ML estimates for real and hypothetical materials (not first-principles results)

We ran ML-DFT-r2SCAN on SrMg2As2 in P-3m1 and found that its isotopically pure average lattice thermal conductivity at 300 K (r2SCAN, BTE) is 7.9 W/mK.
We ran ML-DFT-r2SCAN on cubic MnMg<sub>5</sub>Se<sub>6</sub> in Fm-3m (at a temperature of 300 K) and found that its k<sub>L</sub> (no isotope scattering) is 5.1 W/mK.
When orthorhombic InBiLa<sub>2</sub>O<sub>7</sub> in Imma (temperature: 300) is calculated with ML-DFT-r2SCAN, the isotopically pure average lattice thermal conductivity at 300 K (r2SCAN, BTE) is 4.3 W/mK.
When rhombohedral CdHgTe<sub>2</sub> in R3m is calculated with ML-DFT-r2SCAN, the isotopically pure average lattice thermal conductivity at 300 K (r2SCAN, BTE) is 1.25 W/mK.
When rhombohedral In<sub>4</sub>ZnP<sub>4</sub>Te in R3m is calculated with ML-r²SCAN+rVV10, the isotopically pure average lattice thermal conductivity at 300 K (r2SCAN, BTE) is 12.7 W/mK.
When triclinic SrTlFeP<sub>2</sub>O<sub>8</sub> in P-1 (at a temperature of 300 K) is calculated with ML-r²SCAN+U, the k<sub>L</sub> (no isotope scattering) is 1.10 W/mK.
When cubic Mg<sub>4</sub>SiN<sub>4</sub> in P-43n is calculated with ML-r²SCAN+rVV10, the isotopically pure average lattice thermal conductivity at 300 K (r2SCAN, BTE) is 16.0 W/mK.
When orthorhombic GaYLa<sub>2</sub>O<sub>6</sub> in Cmc2<sub>1</sub> (at a temperature of 300 K) is calculated with ML-DFT-r2SCAN, the k<sub>L</sub> (no isotope scattering) is 3.9 W/mK.
When SmLiSe2 in R-3m, no. 166 is calculated with ML-DFT-r2SCAN, the isotopically pure average lattice thermal conductivity at 300 K (r2SCAN, BTE) is 1.93 W/mK.
When AcSeBr in P21/c is calculated with ML-r²SCAN+rVV10, the isotopically pure average lattice thermal conductivity at 300 K (r2SCAN, BTE) is 1.16 W/mK.
We ran ML-DFT-r2SCAN on triclinic Zn<sub>8</sub>Ge<sub>4</sub>Si<sub>4</sub>SbP<sub>15</sub> in P1 (at a temperature of 300 K) and found that its k<sub>L</sub> (no isotope scattering) is 20.6 W/mK.
When Ca4CN20 in R-3m (at 300 K) is calculated with ML-DFT-r2SCAN, the k<sub>L</sub> (no isotope scattering) is 1.44 W/mK.
We ran ML-DFT-r2SCAN on monoclinic LiP<sub>3</sub>O<sub>8</sub> in C2/c (at a temperature of 300 K) and found that its k<sub>L</sub> (no isotope scattering) is 3.3 W/mK.
We ran ML-DFT-r2SCAN on orthorhombic ZnMgBaSb<sub>2</sub> in Pnma (temperature: 300) and found that its isotopically pure average lattice thermal conductivity at 300 K (r2SCAN, BTE) is 1.11 W/mK.
When trigonal Ag<sub>2</sub>CaBaP<sub>2</sub> in P-3m1 (at a temperature of 300 K) is calculated with ML-DFT-r2SCAN, the k<sub>L</sub> (no isotope scattering) is 2.65 W/mK.
We ran ML-DFT-r2SCAN on Ba2CaWN4 in Fddd (at 300 K) and found that its k<sub>L</sub> (no isotope scattering) is 1.28 W/mK.
We ran ML-DFT-r2SCAN on tetragonal Ga<sub>2</sub>AuIr<sub>8</sub>Nb<sub>9</sub>Ge<sub>7</sub> in I-4m2 (temperature: 300) and found that its isotopically pure average lattice thermal conductivity at 300 K (r2SCAN, BTE) is 19.8 W/mK.
When monoclinic GaZnCsTe<sub>3</sub> in C2/c (temperature: 300) is calculated with ML-DFT-r2SCAN, the isotopically pure average lattice thermal conductivity at 300 K (r2SCAN, BTE) is 0.63 W/mK.
We ran ML-DFT-r2SCAN on monoclinic NiNaS<sub>6</sub> in Cc (at a temperature of 300 K) and found that its k<sub>L</sub> (no isotope scattering) is 0.67 W/mK.
When GdMnS2Br in Pnma, No. 62 (at T = 300 K) is calculated with ML-DFT-r2SCAN, the k<sub>L</sub> (no isotope scattering) is 1.29 W/mK.
We ran ML-DFT-r2SCAN on tetragonal SmNdO<sub>2</sub>Po in I4mm (temperature: 300) and found that its isotopically pure average lattice thermal conductivity at 300 K (r2SCAN, BTE) is 5.1 W/mK.
We ran ML-r²SCAN+rVV10 on orthorhombic CdSr<sub>2</sub>As<sub>2</sub> in Cmc2<sub>1</sub> (at a temperature of 300 K) and found that its k<sub>L</sub> (no isotope scattering) is 1.90 W/mK.
We ran ML-DFT-r2SCAN on monoclinic Al<sub>4</sub>NaK<sub>3</sub>O<sub>8</sub> in P2<sub>1</sub> and found that its isotopically pure average lattice thermal conductivity at 300 K (r2SCAN, BTE) is 2.16 W/mK.
When orthorhombic NO<sub>2</sub>F in Fdd2 (at a temperature of 300 K) is calculated with ML-r²SCAN+rVV10, the k<sub>L</sub> (no isotope scattering) is 1.40 W/mK.